In0.25Ga0.75As0.75Sb0.25/Al0.625Ga0.375P0.5Sb0.5 on InP(001); ML-HSE06+SOC (remark: this method failed a lab check); valence band discontinuity ΔEv (positive if higher in In0.25Ga0.75As0.75Sb0.25): 0.25 eV
aluminum indium copper telluride AlInCuTe4 [P2/c, #13]; ML-r²SCAN+rVV10 (remark: without LO-TO splitting); ω_max(Γ): 320 cm-1
4H-SiC(0001) contacted by FeAs; ML-r²SCAN with HSE06 band edges (remark: this method failed a lab check); n-type Schottky barrier: 1.02 eV
cubic ZnSe(110)/cubic Th3P4(100) heterointerface; ML-r²SCAN+rVV10 with HSE06 band edges; valence band discontinuity ΔEv (positive if higher in ZnSe): -0.93 eV